CdSn7Se8 (F-43m), Se on Cd's site by ML-DD-RSH-CAM (remark: further charges may be stable) -> transition level above valence band (+1/0) 0.06 eV